Approximate values: calculated results with some random noise added.

The predicted conduction-band edge of GaAs above that of Ge for the interface between the GaAs film and the Ge(110) substrate, using approximate DFT-r2SCAN, is about 0.06 eV.
Checked the approximate r2SCAN+rVV10 interface separation energy for CoAl(110) on LiCl(110) (rock salt structure) (remark: this method failed a lab check: a work of adhesion's change between two substrates) and got about 0.7 J/m².
The approximate DFT-r2SCAN data give the minimum computed energy of the pair at 3.89 Å relative to the pair at its shortest separation (total charge +1) for a P–Ti defect pair (P_Si–Ti_Si) in beta-silicon nitride as about 0.33 eV.
When C in place of N at the interface of In0.25Ga0.75N on GaN(0001) (2.85×10¹⁴ per cm²) is treated with approximate DFT-r2SCAN, the impurity segregation energy (interface minus bulk In0.25Ga0.75N) is about 0.00 eV.
[approximate DFT-HSE06] The highest transition-state energy among solute hops for diffusion of the Sc_Al-V_Al complex in corundum aluminium oxide (triply negative) is 2.3 eV.
As for a F–Hf defect pair (F_O–Hf_Zr) in monoclinic zirconium oxide (P21/c, No. 14), the binding energy of the complex (neutral pair from neutral constituents, > 0 is attractive) with approximate DFT-HSE06 comes out at 0.37 eV.
The approximate r2SCAN+rVV10 with HSE06 band edges functional places the p-type Schottky barrier for monolayer MoTe2 on TaS2 (remark: this method failed a lab check: a barrier's change between two contacts, against spectra) at about 0.67 eV.
In the approximate r2SCAN with HSE06 band edges description of largely disordered AlBa on a-ZrO2, with 4.5 interfacial O atoms per nm² (remark: a learned potential made the glass; doubtful), the p-type Schottky barrier is about 4.10 eV.
Evaluating the binding energy of the complex (neutral pair from neutral constituents, > 0 is attractive) for an O–O defect pair (O_Se–O_Se) in 2H-tungsten diselenide with approximate DFT-HSE06 gives about 0.83 eV.
Modelling the AlAs1−xSbx (x = 0.25)/In0.0625Al0.75Ga0.1875As heterojunction, (001) orientation, at the in-plane lattice constant of InP with approximate HSE06 + spin-orbit coupling, one finds that the valence-band edge of AlAs0.75Sb0.25 above that of In0.0625Al0.75Ga0.1875As is about 0.1 eV.
Going by approximate DFT-HSE06, the binding energy of the complex (neutral pair from neutral constituents, > 0 is attractive) for a Ga–Sn defect pair (Ga_Si–Sn_Ge) in zincblende SiGe (long-range-ordered alloy) (remark: Sn_Ge(0) can rearrange into a lower defect) should be about 0.1 eV.
In approximate DFT-HSE06, the solute energy within In0.5Ga0.5P referenced to that within GaAs associated with Ga- or In-site Be at the In0.5Ga0.5P-on-GaAs(001) interface (incorporated dose: 1.56x10^14 at/cm2) is about 0.21 eV.
Approximate DFT-HSE06 binding energy of the complex (neutral pair from neutral constituents, > 0 is attractive) for a B–F defect pair (B_Si–F_i) in 4H-silicon carbide (remark: B_Si–F_i can rearrange into a lower defect): about 3.5 eV.
The migration barrier for 3D percolation for diffusion of the Y_Ga-V_Ga complex in zincblende gallium antimonide (triply negative) (remark: The lowest form's or the saddle's largest moves, in the smaller cell and then in HSE06, add up to over 0.8 Å, so HSE06's value is less sure), according to approximate DFT-HSE06, is about 2.24 eV.
What does approximate r2SCAN+rVV10 with HSE06 band edges give for the conduction-band edge of Bi2Se3 above that of WSe2 of 1L-Bi2Se3/1L-WSe2 (remark: unreliable, as it has next to no gap)? about -1.82 eV.
What does approximate DFT-r2SCAN give for the vacancy formation energy of diffusion of the Re_Ru-V_Ru complex in hcp ruthenium metal? about 2.96 eV.
The approximate DFT-r2SCAN data give the charge-state transition level (+/2+) referenced to the VBM for O vacancy in cubic Sc2O3 (Ia-3) as 1.8 eV.
System: 1L-BiClTe/1L-phosphorene (remark: this method failed a lab check: barrier for holes); functional: approximate r2SCAN+rVV10 with HSE06 band edges; valence-band edge of phosphorene above that of BiClTe: about 0.45 eV.
